These calculated values have been blurred a little, so none is exact

We ran approximate HSE06 on a hafnium vacancy beside silicon at a hafnium site in polar orthorhombic HfO2 (remark: the host may rearrange around Si_Hf–v_Hf(-2); Si_Hf–v_Hf(-4) may not be converged) and found that its location of ε(-2/-4) above the valence band edge is 1.7 eV. When migration of interstitial F in SiC (space group F-43m) (3C, charge -1) is calculated with approximate HSE06 (remark: At the lowest form or the saddle a carrier is only weakly bound, and spreads over much of the supercell; At the highest saddle the closed shell isn't the lowest electronic state), the migration barrier (in all three dimensions) is 2.89 eV. When Au on the Co site paired with a Co vacancy in Co (space group P63/mmc) (hcp) is calculated with approximate r2SCAN, the kinetic barrier to long-range diffusion (in all three dimensions) is 0.95 eV. When Au_int, q = -1 in SiGe (space group F-43m) (ordered zinc-blende) is calculated with approximate HSE06, the long-range migration barrier (in all three dimensions) is 0.87 eV. When a complex of the S monovacancy and one H atom in an interstitial position at nearest-neighbour separation in bulk 2H-MoS2 is calculated with approximate HSE06, the binding energy (attraction positive) for v_S(0) + H_i(+1) → v_S–H_i(+1) is 1.27 eV. When the -1 state of H_int in La2O3 (space group P-3m1) (hexagonal) is calculated with approximate HSE06, the kinetic barrier to long-range diffusion (within the (0 0 1) plane) is 1.17 eV. When the Al monovacancy immediately neighbouring one Be atom in place of a host Al atom in wurtzite AlN is calculated with approximate HSE06 (remark: Be_Al–v_Al(+1) can rearrange into a lower defect; the host may rearrange around Be_Al–v_Al(+1); Be_Al–v_Al can rearrange into a lower defect; v_Al can rearrange into a lower defect), the energy gain upon Be_Al(0) + v_Al(+1) → Be_Al–v_Al(+1) is 1.11 eV. When lanthanum substituting for hafnium paired with the oxygen vacancy in HfZrO4 (space group Pc) (an ordered alloy) is calculated with approximate HSE06, the pair binding energy at total charge 0 is 1.54 eV.